- SnV3C2 in P21: ML-r2SCAN spectral width of the hyperbolic regime 0.000 eV
- Hf3RhCu2Al3 in P-62m: ML-r2SCAN spectral width of the hyperbolic regime 0.000 eV
- InAu2AgMg2Y3 in Amm2: ML-r2SCAN spectral width of the hyperbolic regime 0.000 eV
- Pt3Ga8NdYb2 in P4/mmm: ML-r2SCAN spectral width of the hyperbolic regime 0.000 eV
- Al4MgRh3La2 in P-4m2: ML-r2SCAN spectral width of the hyperbolic regime 0.000 eV
- HfZnGaAl in Pmmm: ML-r2SCAN spectral width of the hyperbolic regime 0.000 eV
- Mg4Zn7Ag in P-3m1: ML-r2SCAN spectral width of the hyperbolic regime 0.000 eV
- ZrScCo10Si10Rh24 in I-4m2: ML-r2SCAN spectral width of the hyperbolic regime 0.000 eV
- Pt2Zn3VAl11Mn4 in P-42m: ML-r2SCAN spectral width of the hyperbolic regime 0.000 eV
- Sc2La3PbSe6 in C2/m: ML-r²SCAN+rVV10 spectral width of the hyperbolic regime 0.000 eV
- Ca4In2Co5Pt2Rh6 in Imm2: ML-r2SCAN spectral width of the hyperbolic regime 0.000 eV
- CuRuSrGe2 in I-4m2: ML-r2SCAN spectral width of the hyperbolic regime 0.000 eV
- In2Ga in C2/m: ML-r2SCAN spectral width of the hyperbolic regime 0.000 eV
- Zn5Cu2 in C2/c: ML-r2SCAN spectral width of the hyperbolic regime 0.000 eV
- Ga2Au3Si in Cmc21: ML-r2SCAN spectral width of the hyperbolic regime 0.000 eV
- Au2NaSc3 in P4/mmm: ML-r2SCAN spectral width of the hyperbolic regime 0.000 eV